# Surrogate-model predictions for materials that may not exist (not simulated directly)

[ML-r2SCAN with HSE06 band edges] TlCuPu₂S₄ (space group Cmcm), F_Pu center, at the allowed chemical potentials that minimize its formation energy (remark: further charges may be stable): formation energy with the Fermi level at midgap = 1.27 eV
[ML-HSE06 with spin–orbit coupling] In₀.₇₅Al₀.₂₅P₀.₉₃₇₅Sb₀.₀₆₂₅–AlAs₀.₄₃₇₅P₀.₃₇₅Sb₀.₁₈₇₅ heterointerface, strained to GaAs (001) (remark: this method failed a lab check): valence band offset (first layer relative to the second layer) = 0.04 eV
[ML-r2SCAN+rVV10] GaRh₃O₆ (space group Pc), (010) surface: ionization potential (IP) = 5.50 eV
[ML-DFT-r2SCAN] platinum containing dissolved zinc at 600 kelvin: intergranular segregation free energy = 0.01 eV